Estimated by a model fitted to DFT

When Sc(0001) on ZnAl2O4(001) (spinel structure) is calculated with surrogate r2SCAN+rVV10 (remark: this method failed a lab check: a work of adhesion's change between two substrates), the work of separation is 1.89 J m-2.
We ran surrogate r2SCAN+rVV10 on Fm-3m Pt(110) on R-3c Al2O3(01-12) (remark: this method failed a lab check: work of separation) and found that its work of separation is 1.52 J m-2.